Estimated by a model fitted to DFT

Q: What does surrogate HSE06 hybrid DFT give for Mo on Hf's site next to interstitial Li in monoclinic HfO2 (space group P21/c)?
A: The pairing energy for Mo_Hf⁺² + Liᵢ⁺¹ → (Mo_Hf-Liᵢ)⁺³ (energy cost of separating the pair) is -0.26 eV.